# Neural-network predictions for materials that may not exist (not first-principles results)

We ran ML-r2SCAN+rVV10 on the (011) face of Ca1 N9 Na7 O7 Si8 (P1, no. 1) and found that its ionization energy is 4.2 eV.